Crystal & Symmetry & System & Functional & Remark & Result \\
\hline
Zn3BeS4 & R3m & (11-20) surface & ML-DFT (r2SCAN) & - & ionization potential (IP) 6.36 eV \\
junction between GaSb and In₀.₄₃₇₅Al₀.₅₆₂₅As₀.₅₆₂₅Sb₀.₄₃₇₅, pseudomorphic on InAs(001) & - & - & ML-HSE06 + SOC & this method failed a lab check & E_v(GaSb) - E_v(In₀.₄₃₇₅Al₀.₅₆₂₅As₀.₅₆₂₅Sb₀.₄₃₇₅) 0.55 eV \\
triclinic CaRh₂O₄ & P-1 & at 300 K & ML-DFT (r2SCAN) & - & lattice contribution to thermal conductivity in the isotopically pure limit 18.5 W m-1 K-1 \\
Ca2TiScN4 & P21/m & - & ML-DFT (r2SCAN) & - & rigidity modulus 67 GPa \\